Surrogate-model predictions

Task: estimate the ML-predicted r²SCAN+rVV10 result for Be (10-11)/CuInS2 (110) (remark: this method failed a lab check: work of separation).
Answer: ideal work of separation 1.28 J m-2

Task: estimate the ML-predicted r²SCAN+rVV10 result for YZn (100)/Fe2O3 (10-11) (remark: this method failed a lab check: work of separation).
Answer: ideal work of separation 3.86 J m-2

Q: What does ML-predicted r²SCAN+rVV10 give for Hf5Al3N (10-11)/TiGe2 (111)?
A: The ideal work of separation is 3.12 J m-2.

Task: estimate the ML-predicted r²SCAN+rVV10 result for Ta2Ni (110)/Zr2Si (101).
Answer: ideal work of separation 4.47 J m-2